Machine-learning estimates, not calculations

triclinic Fe$_3$Al$_2$Si$_3$(001) grown on B1 NaI(100) by ML-estimated r2SCAN+rVV10 -> work of separation 0.58 J/m²
Pm-3n Nb3Te(111) on Pnma Cd2GeAs4(100) by ML-estimated r2SCAN+rVV10 (remark: this method failed a lab check: work of separation) -> work of separation 2.82 J/m²
Os(0001) coating on ThO$_2$(110) by ML-estimated r2SCAN+rVV10 (remark: this method failed a lab check: a work of adhesion's change between two substrates) -> work of separation 1.11 J/m²
Pnma HfSi(001) on Pm-3m ScPt3(110) by ML-estimated r2SCAN+rVV10 -> work of separation 4.16 J/m²
cubic SrMg(100) grown on monoclinic Ni$_5$Ge$_3$(100) by ML-estimated r2SCAN+rVV10 -> work of separation 2.69 J/m²
cubic LaPd$_3$(110) grown on orthorhombic Ag$_2$SeO$_4$(011) by ML-estimated r2SCAN+rVV10 (remark: this method failed a lab check: work of separation) -> work of separation 2.62 J/m²
tetragonal NbP(001) grown on trigonal NiTe$_2$(0001) by ML-estimated r2SCAN+rVV10 -> work of separation 2.73 J/m²
tetragonal TaP(001) grown on rhombohedral AgInO$_2$(01$\bar{1}$2) by ML-estimated r2SCAN+rVV10 (remark: this method failed a lab check: work of separation) -> work of separation 3.17 J/m²